# Values estimated by a neural network for known or invented materials

Within ML-hybrid DFT (HSE06), BaNb₂O₂(P₂O₇)₂ (#14) is found to have an optical permittivity ε_opt of 3.0. Within ML-hybrid DFT (HSE06), Cs3AlCl6 (R3) is found to have a predicted band gap of 6.0 eV. The (011) surface of SrSnO3 (P-1) (from the bulk band edges) was studied in ML-hybrid DFT (HSE06), where its VBM depth below vacuum equals 6.8 eV. Within ML-DFT (r2SCAN), a-HfSiO₄ with a Lu₃Fe metal gate, with 7 interfacial O atoms per nm² (remark: a learned potential made the glass; this method failed a lab check) is found to have an effective gate work function φm,eff of 3.7 eV. Within ML-hybrid DFT (HSE06), K₉Rb₈HgH₁₉ (#160) is found to have a predicted band gap of 3.5 eV. Within ML-DFT (r2SCAN), GaSb (001) covered by TaPt₂ is found to have an interfacial energy per unit area (γ_int) of 0.8 J/m². Sc₃PtNi₂Fe₃ (#189) was studied in ML-DFT (r2SCAN), where its compression modulus equals 130 GPa. Within ML-r2SCAN+U, with HSE06's ε∞, β-Zn(OH)Cl is found to have an ε(0) of 7. Within ML-DFT (r2SCAN), the (101̄0) surface plane of Bi₂Mg₂Te₅ (#164) is found to have a hydrogen adsorption energy calculated with the r²SCAN functional of 0.5 eV. A dilute Sc solute in Sn (Fm-3m) was studied in ML-DFT (r2SCAN), where its solution energy referenced to the solute's elemental chemical potential equals -0.6 eV. The (001) surface plane of Ga₂CuNbSe₄ (#70) was studied in ML-r2SCAN+rVV10, where its VBM depth below vacuum equals 5.2 eV. KZn2F5 (C2/c) was studied in ML-DFT (r2SCAN), where its E_form equals -2.7 eV atom⁻¹. Within ML-DFT (r2SCAN), ordered Zn₀.₅Cd₀.₅N₃O₄ (#14) is found to have a compression modulus of 34 GPa. non-crystalline Ge–Se–S (25 at.% Ge, 56 at.% Se and 19 at.% S) was studied in ML-DFT (r2SCAN) (remark: a learned potential made the glass), where its εs equals 7.0. Within ML-r2SCAN+rVV10, SrCu₂ThS₄ (#12) is found to have an average electron effective mass of 0.8 mₑ. Zr2CoSb2 (P63mc) was studied in ML-DFT (r2SCAN), where its predicted band gap equals 0.0 eV. W5ReSi12 (P2/m) was studied in ML-DFT (r2SCAN), where its rigidity modulus equals 193 GPa. non-crystalline Ti–W–Sb (23 at.% Ti, 18 at.% W and 59 at.% Sb) was studied in ML-r2SCAN+rVV10 (remark: a learned potential made the glass), where its ΔE_form equals 0.1 eV atom⁻¹. Within ML-DFT (r2SCAN), ordered Mg₂Sn₀.₇₅Ge₀.₂₅ (#221) is found to have a predicted band gap of 0.3 eV. ordered Si₀.₈₇₅Ge₀.₁₂₅NiAgHgSe₄ (#82) was studied in ML-DFT (r2SCAN), where its isotropic average of the lattice thermal conductivity tensor at 300 K without isotopic disorder (phonon Boltzmann equation, r2SCAN meta-GGA) equals 0.4 W/m-K. a ZrN (100) contact to GeS monolayer was studied in ML-r2SCAN+rVV10 with HSE06 band edges (remark: this method failed a lab check), where its n-type Schottky barrier height equals 0.4 eV. Within ML-r2SCAN+U, CoSc₂O₆ (#58) is found to have a rigidity modulus of 72 GPa. Within ML-HSE06+SOC, the Rh/Ge₀.₅Si₀.₅ heterojunction grown on Ge(001) (remark: this method failed a lab check) is found to have a valence band offset of Rh with respect to Si₀.₅Ge₀.₅ of -0.5 eV. YPS3 (Pna21) was studied in ML-DFT (r2SCAN), where its E_form equals -1.3 eV atom⁻¹. Within ML-r2SCAN+rVV10 with HSE06 band edges, a NiAl (110)/AlAs (110) Schottky contact (remark: this method failed a lab check) is found to have an n-type Schottky barrier height of 0.7 eV. Within ML-r2SCAN with HSE06's shift, non-crystalline GeAlOx (Ge:Al = 76:24) (remark: a learned potential made the glass; this method failed a lab check) is found to have a predicted Tauc bandgap Eg of 4.6 eV. A native Ca interstitial (Caᵢ) in Ca₂CeO₄ (#139) was studied in ML-r2SCAN with HSE06 band edges (remark: further charges may be stable), where its (+1/0) charge transition level above the VBM equals 3.4 eV. an Au (111)/ilmenite-type CaSnO₃ (0001) Schottky contact was studied in ML-r2SCAN+rVV10 with HSE06 band edges (remark: this method failed a lab check), where its n-type Schottky barrier height equals 2.9 eV. Within ML-DFT (r2SCAN), BiMg3 (Immm) is found to have an electron-phonon resistivity at 300 K of 22 μΩ-cm. Within ML-DFT (PBEsol), Sc₂AuAs (#63) is found to have an E_form of -1.1 eV atom⁻¹. non-crystalline Mg-Si-O-N (cation ratio Mg:Si = 55:45, N/(N+O) = 0.4) was studied in ML-DFT (r2SCAN) (remark: a learned potential made the glass), where its predicted electronic band gap taking tail states into account equals 3.0 eV. MgZnSiO4 (I212121) was studied in ML-r2SCANh, where its ε(0) equals 7.